{"formula": "(101̄3) Be1 Cr3 surface", "sg": "#194", "xc": "ML-r2SCAN meta-GGA", "WF [eV]": 4.24}
{"formula": "Pt2Cu3Sb", "sg": "P21", "case": "(100) surface", "xc": "ML-r2SCAN meta-GGA", "WF [eV]": 4.70}
{"formula": "(112̄0) Al1 Co3 Ta2 surface", "sg": "#194", "xc": "ML-r2SCAN meta-GGA", "WF [eV]": 4.37}
{"formula": "(001) Cu1 Fe5 Ni6 surface", "sg": "#65", "xc": "ML-r2SCAN meta-GGA", "WF [eV]": 4.54}
{"formula": "(010) Mg2 Mn3 P4 Pt6 Ru1 Ti1 surface", "sg": "#12", "xc": "ML-r²SCAN+rVV10", "WF [eV]": 4.47}
{"formula": "(102) C1 Ru1 Sc2 Zn1 surface", "sg": "#123", "xc": "ML-r2SCAN meta-GGA", "WF [eV]": 3.46}
{"formula": "NiZrSe5", "sg": "I4/mmm", "case": "(103) surface", "xc": "ML-r2SCAN meta-GGA", "WF [eV]": 5.26}
{"formula": "Sr2Sn", "sg": "C2/m", "case": "(205) surface", "xc": "ML-r²SCAN+rVV10", "WF [eV]": 2.69}